A fitted model's guesses for known or invented materials:

1. BiSe2 (space group C2/m), Br on Se's site, in the growth that favours it most: ML-r²SCAN+rVV10 with HSE06 band edges (remark: further charges may be stable) defect formation energy with EF halfway between the VBM and CBM 0.6 eV